Estimated by a model fitted to DFT

[estimated r2SCAN+rVV10] film of platinum diselenide (0001) (P-3m1) on silicon carbide (111)B (F-43m) (remark: this method failed a lab check: work of separation): work of separation = 0.75 J/m²
[estimated r2SCAN+rVV10] film of trimolybdenum silicide (100) (Pm-3n) on Ta3Al2C(100) (P4_132): work of separation = 5.04 J/m²
[estimated r2SCAN+rVV10] film of titanium(0001) (P6_3/mmc) on scandium dodecaboride (111) (Fm-3m): work of separation = 8.61 J/m²
[estimated r2SCAN+rVV10] film of iridium monosilicide (010) (Pnma) on copper antimony disulfide (001) (Pnma) (remark: this method failed a lab check: work of separation): work of separation = 1.59 J/m²